Machine-learning estimates, not calculations

| formula | method | remark | work of separation [J/m2] |
|---|---|---|---|
| hexagonal Co (10-11) on NbP (101) | ML-predicted r²SCAN+rVV10 | - | 3.84 |
| hexagonal C (0001) on GaSb (111)B | ML-predicted r²SCAN+rVV10 | this method failed a lab check: work of separation | 0.27 |
| ThN (100) on YNi2 (111) | ML-predicted r²SCAN+rVV10 | - | 2.23 |
| R-3m Bi2Te3(0001) on R3m InGaZnO4(11-20) | ML-predicted r²SCAN+rVV10 | - | 0.43 |
| trigonal Pr2O3 (01-11) on CaZnF4 (112) | ML-predicted r²SCAN+rVV10 | - | 1.44 |
| MgAu (110) on KNdTe2 (10-11) | ML-predicted r²SCAN+rVV10 | this method failed a lab check: work of separation | 0.54 |
| I-4 ZnIn2Se4(100) on Pm-3m RbMnF3(100) | ML-predicted r²SCAN+rVV10 | - | 0.28 |
| CaO (100) on Cs2P3 (111) | ML-predicted r²SCAN+rVV10 | - | 0.3 |